## CrPt₃ in contact with 6H-SiC(0001̄)
ML-r²SCAN results
interface energy: 0.24 J m⁻²

## Pm3̄m SrTiO₃(110)/P3̄1m Ta₂N(112̄1̄)
ML-r2SCAN+rVV10 results
remark: this method failed a lab check
work per unit area to separate the interface into two free surfaces: 2.34 J m⁻²

## Sr₃Co₄Cu₂Si₃S₁₂ (Pmn2₁), copper vacancy hopping, ion charge: 1, path: the easiest
ML-HSE06 on a learned potential's paths results
migration energy ΔE_m: 0.81 eV

## Mn4CoGe (Cmmm)
ML-r²SCAN results
predicted E_g: 0.00 eV

## non-crystalline Se₆₁Ge₂₅Sb₁₄
an ML model of a learned potential results
mass per unit volume: 4.55 g/cm^3

## VNiB3 (Pmma)
ML-r²SCAN results
formation energy: -0.49 eV per atom

## HfRh₃ in contact with CdTe(001)
ML-r2SCAN with HSE06 band edges results
remark: this method failed a lab check
n-SBH: 0.50 eV

## NaSrTiNbO₆ (Cm)
ML-HSE06 results
formation energy: -2.92 eV per atom

## P4/mmm NbRu(110)/Pmmn Ag₃Sn(100)
ML-r2SCAN+rVV10 results
remark: this method failed a lab check
work per unit area to separate the interface into two free surfaces: 3.03 J m⁻²

## Na₆Lu₂W₂O₁₁ (P3m1), (011̄3) face
ML-r2SCAN+rVV10 results
E_vac − E_VBM: 2.56 eV

## P-3m1 MgI2(01-11) on Fm-3m Al(111)
ML-r2SCAN+rVV10 results
remark: this method failed a lab check
work per unit area to separate the interface into two free surfaces: 0.45 J m⁻²

## AgAl₃As₂S₂ (P4̄m2)
ML-r2SCAN and r2SCAN+rVV10 results
static relative permittivity: 8.8

## YAu in contact with 4H-SiC(0001)
ML-r2SCAN with HSE06 band edges results
remark: this method failed a lab check
n-SBH: 1.39 eV

## CdSe (P3₂21), (101̄2) face, from the bulk band edges
ML-r2SCAN+rVV10 results
E_vac − E_VBM: 5.88 eV

## CoSi₂(111)/PdSe₂ monolayer junction
ML-r2SCAN+rVV10 results
work of adhesion W_adh for rigid separation: 2.07 J m⁻²

## K₇Nb₂SnTe₈S₄ (Cmc2₁)
ML-r2SCAN+rVV10 results
remark: without LO-TO splitting
ω_max(Γ): 446 cm^-1

## amorphous Sc0.8Nb0.2O1.7 on SiGe3
ML-r2SCAN with hybrid band edges results
remark: a learned potential made the glass; this method failed a lab check
conduction-edge offset (Sc₀.₈Nb₀.₂O₁.₇ minus SiGe₃): 1.72 eV

## Lu₂NiMnO₆ (P2₁/c), for T = 300 K
ML-r2SCAN+U results
monoisotopic lattice thermal conductivity: 6.3 W/(m K)

## La₃ZnN₃ (P4/mmm), (001) face
ML-GGA-PBEsol results
E_vac − E_F: 2.02 eV

## Ba₃Sn₂B₆O₁₆ (P3), B_Sn–Sn_B double antisite, charge: 0
ML-r²SCAN results
close anti-site pair energy: 2.25 eV

## TiRu in contact with Si(111), with segregated Zn
ML-r2SCAN with HSE06 band edges results
remark: this method failed a lab check
n-SBH: 0.49 eV

## Rh (Fm-3m), dilute Zr solute
ML-r²SCAN results
solution energy relative to the elemental solute: -2.34 eV

## KBaNi₂SnF₉ (P2₁2₁2₁)
ML-r2SCAN+U results
formation energy: -2.87 eV per atom

## K2GeSi3O9 (P63/m), Al on Si's site
ML-HSE06 results
remark: further charges may be stable
(0/−) level relative to the valence band maximum: 1.15 eV